Estimates for ideal, clean interfaces

| Formula | Method | Remark | Ideal work of separation [J/m²] |
|---|---|---|---|
| perovskite calcium stannate (100) deposited on rubidium iodate (11-20) | ML-r2SCAN+rVV10 | - | 0.93 |
| nickel diantimonide (010) deposited on RbNdSe2(10-14) | ML-r2SCAN+rVV10 | this method failed a lab check: work of separation | 0.43 |
| Ba2HfS4(001) deposited on potassium hexachloroplatinate (111) | ML-r2SCAN+rVV10 | - | 0.38 |
| AuZn(110) deposited on Ti3B4(001) | ML-r2SCAN+rVV10 | - | 2.89 |
| Hf5Al3N(10-11) deposited on 1T'-MoTe2(001) | ML-r2SCAN+rVV10 | - | 1.43 |
| Pm-3m HoRh(100) on R32 Ni3Se2(10-11) | ML-r2SCAN+rVV10 | - | 2.57 |
| chromium dioxide (101) deposited on scandium monogermanide (111) | ML-r2SCAN+rVV10 | - | 2.83 |
| P-4m2 InGaAs2(112) [zincblende (110)] on F-43m ScNiSb(110) | ML-r2SCAN+rVV10 | - | 1.98 |